Approximate values from a learned model for real and hypothetical materials (not first-principles results)

crystal, symmetry, functional, remark, result
single-layer SnS₂/1T-TaSe₂ interface, -, ML-r2SCAN+rVV10, -, unrelaxed work of separation 0.2 J/m²
Ge₀.₈₄Y₀.₁₁Mg₀.₀₅O₁.₈₉₅ glass, -, ML-r2SCAN meta-GGA, a learned potential made the glass, formation energy -2.3 eV/atom
Ni(001) coating on thortveitite-structured Sc₂Si₂O₇(110), -, ML-r2SCAN+rVV10 with HSE06 band edges, -, electron barrier 2.0 eV
CsS, Pnnm, ML-r2SCAN meta-GGA, -, shear modulus 7 GPa
Si₀.₆₉Y₀.₃₁OxNy glass (N/(N+O) = 0.64), -, ML-r2SCAN+rVV10, a learned potential made the glass, formation energy -2.0 eV/atom
Mg2H, P-3m1, ML-r2SCAN meta-GGA, -, plasma frequency 6.2 eV
ScGe on F-terminated diamond(110), -, ML-r2SCAN meta-GGA, -, interface energy -5.0 J/m²
Fe₂Ge₄Pd₉Pt₉, R3m, ML-r2SCAN meta-GGA, -, estimated band gap 0.0 eV
ordered Cs₀.₅Rb₀.₅CuS, P2₁/m, ML-r2SCAN+rVV10, -, hole mass 1.4 m_e
Ru(0001) coating on berlinite-structured GaPO₄(01−12), -, ML-r2SCAN+rVV10, this method failed a lab check, work of separation 1.4 J/m²
Pt₁₃Ni₂V₂Li, Pnma, ML-PBEsol + SOC, -, phonon-limited resistivity at 300 K 50 μΩ cm
CaGe₄Se₅, P1, ML-HSE06 hybrid DFT, -, electronic permittivity 13